Machine-learning estimates, not calculations

| Crystal | Symmetry | Case | Theory | Migration barrier [eV] |
|---|---|---|---|---|
| HfZrO4 | Pc | interstitial P [+3], ordered ferroelectric | estimated r2SCAN | 1.42 |